NaCaYMgF₈ in No. 9 | ML-DFT (r2SCAN) | average electron effective mass 0.60 mₑ
Ag₂HgSiSe₄ in No. 33, carriers: electrons | ML-HSE06 with spin-orbit coupling where it matters, over all directions | average electron effective mass 0.139 mₑ
C₅H₇Br₂ClN₂O in No. 14 | ML-r2SCAN+rVV10 | average electron effective mass 5.4 mₑ
YSi₂N₃ in No. 63 | ML-DFT (r2SCAN) | average electron effective mass 0.59 mₑ
Zn₂FeScO₅ in No. 194 | ML-r2SCAN+U | average electron effective mass 7.3 mₑ
C4H16Br6N2Ge in Pnnm | ML-r2SCAN+rVV10 | average electron effective mass 0.92 mₑ
Gd2PoS2 in Immm | ML-r2SCAN+rVV10 | average electron effective mass 0.83 mₑ
Ru₂HfSi in No. 225 | ML-DFT (r2SCAN) | average electron effective mass 0.76 mₑ
SrBi2PbO6 in R3 | ML-DFT (r2SCAN) | average electron effective mass 2.09 mₑ
FrBiS2 in R-3m | ML-r2SCAN+rVV10 | average electron effective mass 0.263 mₑ
Rb5YO4 in Pmmn | ML-HSE06 with spin-orbit coupling where it matters, over all directions | average electron effective mass 0.48 mₑ
Ba₂NbTlO₆ in No. 11 | ML-DFT (r2SCAN) | average electron effective mass 0.54 mₑ
HgUO₄ in No. 14 | ML-DFT (r2SCAN) | average electron effective mass 10.9 mₑ
Ba₂AgAsSe in No. 194 | ML-r2SCAN+rVV10 | average electron effective mass 0.31 mₑ
Li2InGaSi2Se8 in P-1 | ML-r2SCAN+rVV10 | average electron effective mass 0.67 mₑ
ScBe₁₅Sn₁₅MoO₃₂ in No. 121 | ML-DFT (r2SCAN) | average electron effective mass 0.75 mₑ